Estimated by a model fitted to DFT

estimated r²SCAN+rVV10 run on WP2(021)/Hf5Te4(110) stack finished: work per unit area to separate the interface into two free surfaces = 1.3 J/m²
estimated r²SCAN+rVV10 run on AgMg(110) on TiAl-ended Ti3AlC(001) (antiperovskite structure) (remark: this method has passed no lab check, and failed one on pairs that react) finished: reversible work per unit area to separate the interface into two free surfaces = 2.09 J/m²
estimated r²SCAN+rVV10 run on Ti3Se4(10-10)/Sr4P2O(001) stack (remark: this method failed a lab check: work of separation) finished: work per unit area to separate the interface into two free surfaces = 1.08 J/m²
estimated r²SCAN+rVV10 run on R-3m Pt3Te4(0001) on I-42d CuInSe2(101) (remark: this method failed a lab check: work of separation) finished: work per unit area to separate the interface into two free surfaces = 0.37 J/m²
estimated r²SCAN+rVV10 run on Ru5Si3(010)/Pd7Se4(010) stack finished: work per unit area to separate the interface into two free surfaces = 3.07 J/m²
estimated r²SCAN+rVV10 run on TiN(100)/V2AlC(0001) stack finished: work per unit area to separate the interface into two free surfaces = 3.16 J/m²
estimated r²SCAN+rVV10 run on FeRh(100)/Ta(111) stack finished: work per unit area to separate the interface into two free surfaces = 4.76 J/m²
estimated r²SCAN+rVV10 run on ThP(100)/NiF2(100) stack (remark: this method failed a lab check: work of separation) finished: work per unit area to separate the interface into two free surfaces = 0.8 J/m²
estimated r²SCAN+rVV10 run on MoSi2(101)/cubic SrZrO3(100) stack (remark: this method failed a lab check: work of separation) finished: work per unit area to separate the interface into two free surfaces = 1.84 J/m²
estimated r²SCAN+rVV10 run on KN3(112)/NaCl(100) stack finished: work per unit area to separate the interface into two free surfaces = 0.26 J/m²
estimated r²SCAN+rVV10 run on Ga(010)/SnO2(100) (remark: this method failed a lab check: a work of adhesion's change between two substrates) finished: reversible work per unit area to separate the interface into two free surfaces = 1.69 J/m²
estimated r²SCAN+rVV10 run on NaLuS2(10-14)/K2Te(110) stack finished: work per unit area to separate the interface into two free surfaces = 0.5 J/m²
estimated r²SCAN+rVV10 run on NbSe2(0001)/ZrW2(111) stack finished: work per unit area to separate the interface into two free surfaces = 2.74 J/m²
estimated r²SCAN+rVV10 run on LaB6(111)/GaAs(110) stack (remark: this method failed a lab check: work of separation) finished: work per unit area to separate the interface into two free surfaces = 0.85 J/m²
estimated r²SCAN+rVV10 run on Cu(001)/B-terminated YB2(0001) (remark: this method has passed no lab check, and failed one on pairs that react) finished: reversible work per unit area to separate the interface into two free surfaces = 4.48 J/m²
estimated r²SCAN+rVV10 run on NdSe2(100)/Cu2HgSiS4(010) stack finished: work per unit area to separate the interface into two free surfaces = 0.37 J/m²
estimated r²SCAN+rVV10 run on Li(100)/RbCl(100) stack (remark: this method failed a lab check: work of separation) finished: work per unit area to separate the interface into two free surfaces = 0.21 J/m²
estimated r²SCAN+rVV10 run on Pm-3m Ca3BiN(100) on Fm-3m SrTe(100) finished: work per unit area to separate the interface into two free surfaces = 0.89 J/m²
estimated r²SCAN+rVV10 run on TiW(100) [bcc (100)]/YGe3(010) stack finished: work per unit area to separate the interface into two free surfaces = 3.7 J/m²
estimated r²SCAN+rVV10 run on I4/mmm HfH2(101) on Cmcm YGe(111) finished: work per unit area to separate the interface into two free surfaces = 1.77 J/m²
estimated r²SCAN+rVV10 run on MoP(10-10)/Bi2O2Se(101) stack (remark: this method failed a lab check: work of separation) finished: work per unit area to separate the interface into two free surfaces = 0.86 J/m²
estimated r²SCAN+rVV10 run on TiSb2(112)/Al(111) stack finished: work per unit area to separate the interface into two free surfaces = 1.62 J/m²
estimated r²SCAN+rVV10 run on LaTe(100)/cubic C(111) stack (remark: this method failed a lab check: work of separation) finished: work per unit area to separate the interface into two free surfaces = 3.27 J/m²
estimated r²SCAN+rVV10 run on C2/m TaSb2(001) on Pm-3m NdHg(111) finished: work per unit area to separate the interface into two free surfaces = 2.44 J/m²